Surrogate-model predictions

crystal  space group  case  method  result
α-quartz SiO2  P3221  vacancy of O next to interstitial K  estimated HSE06 hybrid DFT  association energy (> 0 is attractive) for neutral defects 1.57 eV
HfZrO4  Pc, No. 7  lithium–phosphorus defect pair (LiHf–PZr), ordered mixed crystal  estimated HSE06 hybrid DFT  association energy (> 0 is attractive) for Fermi level at the host's own trapped hole's level 0.44 eV
monoclinic HfO2  P21/c  Nb on Hf's site next to Ti on Hf's site  ML-estimated HSE06 hybrid DFT  association energy (> 0 is attractive) for Nb_Hf (q = +1) + Ti_Hf (q = -1) -> (Nb_Hf-Ti_Hf) (q = 0) 0.34 eV
β-Ga2O3  C2/m, No. 12  sulfur–tungsten defect pair (SO–WGa)  ML-HSE06 hybrid DFT  association energy (> 0 is attractive) for S_O (q = +2) + W_Ga (q = +3) -> (S_O-W_Ga) (q = +5) -1.54 eV
beta-SiC  -  oxygen–nickel defect pair (O_C–Ni_i)  ML-HSE06 hybrid DFT  association energy (> 0 is attractive) for O_C (q = +2) + Ni_i (q = 0) -> (O_C-Ni_i) (q = +2) 0.44 eV
monoclinic ZrO2  -  silver–nitrogen defect pair (Ag_Zr–N_i)  estimated HSE06 hybrid DFT  association energy (> 0 is attractive) for Ag_Zr (q = -1) + N_i (q = +2) -> (Ag_Zr-N_i) (q = +1) 1.82 eV